Surrogate-model predictions

Task: estimate the estimated r2SCAN+rVV10 result for R-3m PtTe(0001) on Pnma NiSi(011).
Answer: work of separation W_sep 1.03 J/m2

Q: What does estimated r2SCAN+rVV10 give for hexagonal Ho(10-11) on top of cubic ScN(100) (remark: this method failed a lab check: work of separation)?
A: The work of separation W_sep is 1.86 J/m2.

Q: What does estimated r2SCAN+rVV10 give for orthorhombic Cu2SnTe3(101) on top of hexagonal Na3P(0001) (remark: this method failed a lab check: work of separation)?
A: The work of separation W_sep is 0.69 J/m2.

Task: estimate the estimated r2SCAN+rVV10 result for tetragonal MoSi2(101) on top of TaN(10-10) (P-6m2).
Answer: work of separation W_sep 2.22 J/m2

Q: What does estimated r2SCAN+rVV10 give for cubic GaN(110) on top of tetragonal CdZnTe2(100) [zincblende (110)]?
A: The work of separation W_sep is 0.98 J/m2.

Q: What does estimated r2SCAN+rVV10 give for cubic YSb(100) on top of orthorhombic Y4C5(010)?
A: The work of separation W_sep is 1.52 J/m2.

Q: What does estimated r2SCAN+rVV10 give for cubic LiBr(100) on top of monoclinic ZnAs2(100)?
A: The work of separation W_sep is 0.31 J/m2.

Task: estimate the estimated r2SCAN+rVV10 result for monoclinic TaTe2(20-1) on top of hexagonal Mg(0001).
Answer: work of separation W_sep 0.72 J/m2